Machine-learning estimates, not calculations

formula  theory  remark  W_sep [J m⁻²]
TaIr3(110)/Cu3VS4(110) interface  estimated r2SCAN+rVV10  this method failed a lab check: work of separation  2.61
Ag(111) on BaO(110) (rock salt structure)  estimated r2SCAN+rVV10  this method failed a lab check: a work of adhesion's change between two substrates  0.78
LaCd(110)/MnIr(110) interface  estimated r2SCAN+rVV10  -  3.14
LaRh(001)/LaOF(001) interface  estimated r2SCAN+rVV10  this method failed a lab check: work of separation  1.21
PtCoO2(11-20)/ZnTiO3(0001) interface  estimated r2SCAN+rVV10  this method failed a lab check: work of separation  1.33
HoTl(100)/RuSe2(100) interface  estimated r2SCAN+rVV10  this method failed a lab check: work of separation  3
In(101)/LuIr2(111) interface  estimated r2SCAN+rVV10  -  2.68
R-3m B13C2(01-12) on P63/mmc Mg(0001)  estimated r2SCAN+rVV10  -  2.79
In(001)/AgSbF6(100) interface  estimated r2SCAN+rVV10  this method failed a lab check: work of separation  1.04
Cr3C2(001)/CaF2(111) interface  estimated r2SCAN+rVV10  this method failed a lab check: work of separation  0.62
LaGa2(10-11)/Ru(10-11) interface  estimated r2SCAN+rVV10  -  3.47
HoRh(100)/AlGaN2(100) [wurtzite (11-20)] interface  estimated r2SCAN+rVV10  this method failed a lab check: work of separation  2.78